Crystal  Symmetry  Theory  Electron effective mass [m_e]
monoclinic Sr3MgCoO6  C2/c, #15  ML-r2SCAN+U  12.0
TaOF3  Pca21  ML-r2SCAN+rVV10  1.43
Cs2PdBrCl3  Amm2  ML-r2SCAN+rVV10  1.27
monoclinic VSn2HPt2S9O  Pm, #6  ML-r2SCAN+rVV10  1.31